Fe3GeZn (P-4m2) / ML-r²SCAN / plasma frequency: 4.93 eV
ordered Ge0.75Si0.25 (R-3), (11-20) surface plane / ML-PBEsol / work function: 4.77 eV
iridium(001) deposited on W5Si3-structured pentamolybdenum trisilicide (101) / ML-r2SCAN+rVV10 (remark: this method failed a lab check) / work of separation: 5.47 J/m²
K2ZnF4 (Pbam), (110) surface / ML-r²SCAN / ionization potential: 5.74 eV
AgCuHgSiS4 (I-4), (100) surface plane / ML-r2SCAN+rVV10 / surface energy: 0.56 J/m²
CsRb2In3Te6 (P63/m), (11-20) surface, from the bulk band edges / ML-HSE06 / ionization potential: 4.45 eV
InCrO3 (P21/c), (11-3) surface, from the bulk band edges / ML-r²SCAN / ionization potential: 5.99 eV
Lu4Se3S4 (C2/m) / ML-r2SCAN+rVV10 / mean electron effective mass: 0.48 electron masses
Ba2EuNpO6 (barium europium neptunium oxide) (P-1) / ML-r2SCAN+U / formation energy: -3.29 eV per atom
indium phosphide with an a-Hf0.7La0.3O1.59N0.18 overlayer / ML-r2SCAN with hybrid band edges (remark: a learned potential made the glass; this method failed a lab check) / electron barrier: 2.45 eV
YbVF2 (ytterbium vanadium fluoride) (Pnnm) / ML-r2SCAN+rVV10 / predicted band gap: 0.00 eV
Ir2ZrSb (iridium zirconium antimonide) (I4/mmm) / ML-r²SCAN / shear modulus: 57 GPa